Surrogate-model predictions for real and hypothetical materials.

- Ba4BiO13P3 (space group P21/m, monoclinic): ML-DFT (r2SCAN) bandgap calculated with spin–orbit coupling (SOC) 3.88 eV
- K3NaPt2O6 (space group C2/m): ML-r²SCAN shifted to the HSE06 gap real refractive index (589 nm) 2.21
- ScAu6Al intermetallic (space group P4/mmm, tetragonal): ML-DFT (r2SCAN) lightness (L*) 80.3
- Y2PdAl3 intermetallic (space group P63/mmc, hexagonal): ML-DFT (r2SCAN) reflectance at 450 nm 50.1 %